Approximate values from a learned model for materials that may not exist (not simulated directly)

Al24In36Ga12CoPt3 in P-1, triclinic was studied in ML-r2SCAN, where its states at the Fermi level equals 0.306 per eV per atom.

Sr2LaPtO6 in P2_1/c, monoclinic was studied in ML-r2SCAN, where its states at the Fermi level equals 0.432 per eV per atom.